Values estimated by a neural network for known or invented materials

Task: estimate the ML-r2SCAN and HSE06 result for TiV3O8 (Cc).
Answer: high-frequency dielectric constant 5.39

Q: What does ML-r2SCAN+rVV10 with HSE06 band edges give for a Mo3Si(100) (Pm-3n)/BaTiO3(100) (Amm2) Schottky contact (remark: this method failed a lab check)?
A: The electron Schottky barrier is 0.36 eV.

Q: What does ML-r2SCAN give for Ti5Al4Ag (P4/mmm)?
A: The rigidity modulus is 69 GPa.

Q: What does ML-r2SCAN with HSE06 band edges give for MoIr on InP(001) (remark: this method failed a lab check)?
A: The electron Schottky barrier is 0.39 eV.

Task: estimate the ML-r2SCAN+rVV10 result for Rb8PdI6(112) surface (P4/mmm).
Answer: surface energy γ 0.21 J m-2

Task: estimate the ML-r2SCAN+rVV10 result for ZrSe2(0001) (P-3m1) with a Ru4Si3(001) (Pnma) overlayer (remark: this method failed a lab check).
Answer: ideal work of separation (W_sep) 1.03 J m-2

Q: What does ML-r2SCAN+rVV10 with HSE06 band edges give for Cu2MgSiS4(010) (Pmn2_1) on MnS(100) (Fm-3m)?
A: The valence-band offset (Cu2MgSiS4 minus MnS) is -0.41 eV.

Task: estimate the ML-r2SCAN+rVV10 result for Al3Sc(111) deposited on MnP-type NiSi(111) (remark: this method failed a lab check).
Answer: separation work 2.74 J m-2

Q: What does ML-r2SCAN give for Mg2TiNbN4(001) surface (P2/m)?
A: The work function φ is 2.92 eV.

Q: What does ML-r2SCAN+rVV10 give for Tl(0001) deposited on M′-fergusonite-type YTaO4(010) (remark: this method failed a lab check)?
A: The separation work is 0.38 J m-2.

Q: What does ML-r2SCAN+rVV10 give for amorphous Ga43Zn43Ti14 oxide (remark: a learned potential made the glass)?
A: The energy of formation ΔEf is -2.06 eV/atom.

Q: What does ML-r2SCAN give for Bi–Pd–H glass (64 at.% Bi, 18 at.% Pd and 18 at.% H, 2.555 g/cm3) (remark: a learned potential made the glass)?
A: The static k value is 24.5.